ML-hybrid DFT (HSE06) predicts that fluorine substituting for oxygen (FO) in aluminium tantalate in C2/m (remark: further charges may be stable) has a trap level E_t − E_v (0/1+) of 4.8 eV.